Surrogate-model predictions

| Formula | Theory | Remark | Interface separation energy [J/m^2] |
|---|---|---|---|
| hexagonal Hf(0001)/trigonal NiTe2(0001) | estimated r²SCAN+rVV10 | - | 2.49 |
| rock-salt KI(110)/orthorhombic Ba2ZnAs2(010) | estimated r²SCAN+rVV10 | - | 0.43 |
| β′-NbRu(101)/fcc Cu(110) | estimated r²SCAN+rVV10 | - | 3.8 |
| trigonal Ag2F(01-11)/rhombohedral RbErS2(10-14) | estimated r²SCAN+rVV10 | this method failed a lab check: work of separation | 0.9 |
| rutile IrO2(100)/orthorhombic CaTi2O4(021) | estimated r²SCAN+rVV10 | - | 4.99 |
| I4/mmm TiH2(101) on Fd-3m LaRu2(110) | estimated r²SCAN+rVV10 | - | 2.98 |
| cubic V3Ge(111)/rhombohedral RbDyO2(0001) | estimated r²SCAN+rVV10 | this method failed a lab check: work of separation | 0.46 |
| Im-3m Cs(100) on P63/mmc AuSn(10-10) | estimated r²SCAN+rVV10 | - | 1.06 |